Formula  Symmetry  System  Method  Remark  Result
Co2SnAs(010) surface  Pmn21, No. 31  -  an ML model of the study of adsorption in HSE06+D4 (starting from r2SCAN's structures)  -  HSE06-D4 E_ad of O 0.72 eV
film of crystalline WZrN2 on a-SiO2  -  -  ML-r2SCAN  a learned potential made the glass  rigid work of separation 0.83 J/m^2
Rb2Ce2MgSe6  C2/m, No. 12  V(Rb)  ML-HSE06  further charges may be stable  charge-state transition level (0/-) referenced to the VBM 0.41 eV
Th2Se5  Pbcn, No. 60  N(Se), in the growth limit that most favours this defect  ML-r2SCAN with HSE06 band edges  further charges may be stable  defect formation energy at mid-gap 2.48 eV
IrS2  P-1  neutral S vacancy, S-rich  ML-r2SCAN  -  ΔE_f 2.01 eV
Y6AsP2Se3  C2/m, No. 12  -  ML-r2SCAN  -  plasma frequency 4.08 eV
I4/mcm SrS2(112) on P63/mmc MoSe2(0001)  -  -  ML-r2SCAN+rVV10 with HSE06 band edges  -  valence-band offset (SrS2 minus MoSe2) 0.76 eV
AgMnTaS4  Imma  -  ML-r2SCAN  -  plasma frequency 1.51 eV
a-B18.3Ca12.6Si9.7O59.4  -  -  ML-r2SCAN+rVV10  a learned potential made the glass  energy of formation ΔE_f -2.93 eV per atom
ScPt4Al  P4/mmm, No. 123  -  ML-PBEsol  -  resistivity ρ at 300 K 6.9 μΩ cm
XeF3  P21/c, No. 14  -  ML-r2SCAN  -  mean κ_lat at 300 K with no phonon–isotope scattering (r2SCAN phonon BTE) 1.05 W/m-K
TeRuO3  Cc, No. 9  -  ML-r2SCAN  -  bulk modulus 61 GPa